Neural-network predictions for real and hypothetical materials (not simulated directly):

crystal & space group & case & functional & remark & result \\
\hline
NiSn$_{2}$V$_{8}$ & C2/m, no. 12 & - & ML-r²SCAN & - & plasma frequency 1.46 eV \\
junction between AlGaN (Al content 75%) and ZnO on GaN(0001) & - & - & ML-HSE06 with spin–orbit coupling & this method failed a lab check & band offset VBM(Al$_{0.75}$Ga$_{0.25}$N) − VBM(ZnO) -0.49 eV \\
La2Ag4Ru2Rh3 & I4/mmm & (107) surface & ML-r²SCAN & - & E$_{vac}$ − E$_{F}$ 3.81 eV \\
amorphous Si97Zr3 oxide & - & - & ML-r2SCAN+rVV10 & a learned potential made the glass & density 2.28 g/cm^3 \\
C$_{3}$CaLiN$_{3}$O$_{3}$ & C2/c, no. 15 & T/K = 300 & ML-r²SCAN & - & κ$_{L}$ (isotopically pure) 2.51 W/m·K \\
Mg3AsP & P21/c & - & ML-r²SCAN & - & average lattice thermal conductivity κ$_{L}$ at 300 K without isotope scattering (Boltzmann transport equation, r2SCAN) 2.24 W/m·K \\
CdBaIrO4 & Imma & - & ML-r²SCAN & - & high-frequency dielectric constant ε$_{∞}$ 6.98 \\
Co$_{72}$C$_{21}$Zr$_{7}$ glass & - & - & ML-r²SCAN & a learned potential made the glass & density 8.15 g/cm^3 \\
tetragonal ZrO$_{2}$(100) covered by PdCu$_{3}$(100) & - & - & ML-r2SCAN+rVV10 with HSE06 band edges & this method failed a lab check & φ$_{Bn}$ 2.10 eV \\
IrOs/HfO$_{2}$, with 7 O/nm² at the interface & - & - & ML-r²SCAN & a learned potential made the glass; this method failed a lab check & effective workfunction Φ$_{eff}$ 5.73 eV \\
CuZn2 & Cmcm & - & ML-r²SCAN & - & incompressibility 124 GPa \\
Nb$_{2}$Si$_{6}$Ta & C222, no. 21 & (011) surface plane & ML-r²SCAN & - & E$_{vac}$ − E$_{F}$ 4.63 eV \\
Ag2WS4 & I-42m & W and S on each other's sites, charge: 0 & ML-r²SCAN & - & total energy change on exchanging the positions of two nearby atoms 8.73 eV \\
amorphous Nb89Hf11 oxide & - & - & ML-r2SCAN+rVV10 & a learned potential made the glass & Young modulus 70 GPa \\
Cd4S3Se & P-4m2 & Se vacancy & ML-HSE06 & further charges may be stable & (+1/0) defect level above the top of the valence band 1.27 eV \\
amorphous Al$_{2}$O$_{3}$-Li$_{2}$O-P$_{2}$O$_{5}$-SiO$_{2}$ (molar ratio 46.3:22.2:16.7:14.8) & - & - & ML-r2SCAN with HSE06's shift & a learned potential made the glass; this method failed a lab check & estimated optical band gap (Tauc) 6.39 eV \\
dicalcium magnesium disilicate & P2$_{1}$/c, no. 14 & (100) surface plane, from the bulk band edges & ML-r²SCAN & - & ionization energy 6.36 eV \\
Sr2Al4CrPd & Pm & - & ML-r²SCAN & - & incompressibility 53 GPa \\
LiPa3O8 & Cmcm & (011) surface & ML-r2SCAN+rVV10 & - & ionization energy 6.79 eV \\
amorphous Ge8Sb6As5Se81 & - & - & ML-r2SCAN+rVV10 & a learned potential made the glass & ΔE$_{f}$ -0.03 eV atom⁻¹ \\
amorphous Al$_{2}$O$_{3}$-MgO-SiO$_{2}$ (molar ratio 38.9:41.7:19.4) & - & - & an ML model of a learned potential & - & density 2.79 g/cm^3 \\
AlInMg$_{2}$ & R$\bar{3}$m, no. 166 & - & ML-r²SCAN & - & plasma frequency 8.62 eV \\
Be$_{3}$Pd$_{2}$Rh & P4/mmm, no. 123 & - & ML-HSE06 & - & estimated band gap E$_{g}$ 0.00 eV \\
SrY3Ir4Pd2 & R3m & - & ML-r²SCAN & - & enthalpy of formation -0.69 eV atom⁻¹ \\